Estimates, from a fitted model

# ML-estimated band gap energy [electron-volts]
YNdO3 | 5.4
CdLiAsS3 | 2.5
InGaGd4S9 | 2.7
Zn0.63Mg2.37As2 | 1.6
PrCd0.85Mn0.15O3 | 2.1
RbNaZrS3 | 2.5
Sr2Ni0.3Zn0.7TeO6 | 4.0
GeBi6Te9.07S0.93 (space group No. 166) | 0.27
CeGeN2 | 2.0
CdAl4Sb1.6As2.4S | 1.7
Cs3Tb2DyTe6 | 2.1
Er0.9Tb0.1FeO3 | 2.1
PdSe1.62Te0.38 | 0.53
LiBaAs (space group No. 62) | 1.3
CrNbCsO6 | 2.2
CsTi0.62W1.38O6 (space group No. 227) | 3.4